Output of a DFT surrogate for real and hypothetical materials (not simulated directly)

CuAl3Ba3CsO3F12 (P21/c) by ML-r²SCAN → electronic permittivity 2.54
V2Zn7Cu24Pb9O32 (P3m1) by ML-r²SCAN+U and HSE06 → electronic permittivity 5.44
MoLa2Ba3O9 (P-3m1) by ML-r²SCAN → electronic permittivity 4.55
V7ErBa5O24 (C2) by ML-r²SCAN → electronic permittivity 3.50
Mg3Ca4Na4O9 (R-3m) by ML-r²SCAN → electronic permittivity by r2SCAN 3.04
OsWSe4 (Cmm2) by ML-r²SCAN and r²SCAN+rVV10 → electronic permittivity 11.9
KBr2F (P42/mmc) by ML-r²SCAN → electronic permittivity by r2SCAN 3.26
IrGa2InO6 (P21) by ML-r²SCAN → electronic permittivity by r2SCAN 5.24
Sc3P3N2O2F20 (P-1) by ML-r²SCAN → electronic permittivity by r2SCAN 2.10
Zr3SiO8 (P3212) by ML-r²SCAN → electronic permittivity by r2SCAN 4.58
Zn4P6N12S (I-43m) by ML-r²SCAN → electronic permittivity 4.18
SrBF5 (C2/c) by ML-HSE06 → electronic permittivity 1.86
WAs2O7 (P21) by ML-HSE06 → electronic permittivity 3.46
BiLiO2 (Pnma) by ML-r²SCAN → electronic permittivity by r2SCAN 4.85
YLa3Rb20O16 (P-6c2) by ML-r²SCAN → electronic permittivity by r2SCAN 3.11
CdFrI3 (Pnma) by ML-r²SCAN and r²SCAN+rVV10 → electronic permittivity 4.13
NbCaOF5 (Pbcm) by ML-HSE06 → electronic permittivity 2.41
HgHo2O4 (C2/m) by ML-r²SCAN → electronic permittivity 4.42
SrSO3 (P-3m1) by ML-HSE06 → electronic permittivity 2.78
Cr3GdB7INO17 (Pm) by ML-HSE06, on the structure from r²SCAN+U → electronic permittivity 3.63
La(CH4ON2)Cl·H2O (C2) by ML-HSE06 → electronic permittivity 2.77
Er2O2S (P-3m1) by ML-r²SCAN → electronic permittivity by r2SCAN 4.72
Ba2O3 (P-1) by ML-r²SCAN → electronic permittivity by r2SCAN 3.67
ZnLu2Se4 (P-1) by ML-HSE06 → electronic permittivity 6.27
Zr4PdCa23O32 (Cmmm) by ML-HSE06, on the structure from r²SCAN → electronic permittivity 3.38
Zr3MgCeN6 (P1) by ML-r²SCAN → electronic permittivity by r2SCAN 10.0
Sn7Ba16GeS32 (P1) by ML-r²SCAN → electronic permittivity by r2SCAN 4.93
Mo2Rb3O7Br (P63/mmc) by ML-HSE06 → electronic permittivity 2.69
Sr6YTa3F30 (P4/nmm) by ML-r²SCAN → electronic permittivity by r2SCAN 2.30
ZnAg2SiSSe3 (Cm) by ML-HSE06 → electronic permittivity 6.26
CrAuF6 (R-3) by ML-HSE06 → electronic permittivity 4.11
HBO2 (P21) by ML-r²SCAN → electronic permittivity 2.59